Estimated by a model fitted to DFT

Q: What does estimated HSE06 give for the In(Hf)-V(Hf) associate in baddeleyite-type HfO2?
A: The association energy (positive = bound) for In(Hf)^{-1} + V(Hf)^{-4} ⇌ (In(Hf)–V(Hf))^{-5} is -0.66 eV.

Q: What does ML-predicted HSE06 give for the C(i)-Cl(i) associate in rutile TiO2?
A: The association energy (positive = bound) for Fermi level in the middle of the gap is 0.18 eV.

Q: What does surrogate HSE06 give for the complex formed by vanadium at a substitutional site and the vanadium interstitial in Si-I?
A: The association energy (positive = bound) for Fermi level at the valence band maximum is 0.24 eV.

Task: estimate the estimated HSE06 result for the Pt(Ge)-Sn(Ge) associate in zinc-blende SiGe (an ordered alloy).
Answer: association energy (positive = bound) for Pt(Ge)^{+1} + Sn(Ge)^{0} ⇌ (Pt(Ge)–Sn(Ge))^{+1} 0.09 eV

Q: What does ML-predicted HSE06 give for Ca on Al's site next to Sb on Al's site in wurtzite AlN [P63mc]?
A: The association energy (positive = bound) for Ca(Al)^{0} + Sb(Al)^{+2} ⇌ (Ca(Al)–Sb(Al))^{+2} is 0.32 eV.

Q: What does estimated HSE06 give for the Fe(Hf)-I(O) associate in HfZrO4 [Pc] (an ordered alloy)?
A: The association energy (positive = bound) for neutral defects is 5.03 eV.

Task: estimate the ML-estimated HSE06 result for the Ba(Zr)-Be(Zr) associate in monoclinic ZrO2.
Answer: association energy (positive = bound) for Ba(Zr)^{0} + Be(Zr)^{-2} ⇌ (Ba(Zr)–Be(Zr))^{-2} 2.25 eV

Task: estimate the ML-estimated HSE06 result for the Mg(C)-Mn(i) associate in diamond (C).
Answer: association energy (positive = bound) for Mg(C)^{-2} + Mn(i)^{+1} ⇌ (Mg(C)–Mn(i))^{-1} 4.02 eV

Q: What does ML-estimated HSE06 give for the complex formed by cadmium at the gallium position and the vanadium interstitial in hexagonal GaN?
A: The association energy (positive = bound) for Fermi level at the valence band maximum is 1.46 eV.

Task: estimate the estimated HSE06 result for the N(O)-Re(Zn) associate in wurtzite ZnO [P63mc].
Answer: association energy (positive = bound) for neutral defects 2.3 eV

Task: estimate the ML-predicted HSE06 result for the W(Al)-N(i) associate in theta-Al2O3.
Answer: association energy (positive = bound) for Fermi level at the valence band maximum -2.61 eV

Task: estimate the estimated HSE06 result for the Be(Ti)-Y(Sr) associate in antiferrodistortive SrTiO3.
Answer: association energy (positive = bound) for Fermi level at the host's own trapped hole's level 0.05 eV

Q: What does ML-predicted HSE06 give for the Mg(Zn)-Sr(In) associate in InGaZnO4 [P2/m] (an ordered alloy)?
A: The association energy (positive = bound) for neutral defects is -0.01 eV.

Q: What does ML-estimated HSE06 give for the Be(Si)-Ge(Si) associate in beta-Si3N4?
A: The association energy (positive = bound) for Be(Si)^{-2} + Ge(Si)^{-2} ⇌ (Be(Si)–Ge(Si))^{-4} is -1.46 eV.

Q: What does ML-predicted HSE06 give for Ba on Si's site next to N on C's site in 4H-SiC [P63mc]?
A: The association energy (positive = bound) for Ba(Si)^{-2} + N(C)^{+1} ⇌ (Ba(Si)–N(C))^{-1} is 2.35 eV.

Q: What does ML-estimated HSE06 give for Se on As's site next to Sr on Ga's site in zinc-blende GaAs [F-43m]?
A: The association energy (positive = bound) for neutral defects is 1.94 eV.